Surrogate-model predictions

Within ML-estimated r2SCAN+rVV10, W2C(111) with an Os(0001) overlayer (remark: this method has passed no lab check, and failed one on pairs that react) is found to have a separation work of 4.4 J/m2. Within ML-estimated r2SCAN+rVV10, a film of hexagonal Ti5Si3(0001) on hexagonal Ru7B3(0001) is found to have an ideal work of separation (W_sep) of 5.32 J/m2.